| formula | symmetry | functional | magnetic moment [μB/atom] |
|---|---|---|---|
| Sc7Ag7S15 | R3m | ML-HSE06 | 0.000 |
| Hf2Se3 | P21/m | ML-rev-vdW-DF2 | 0.000 |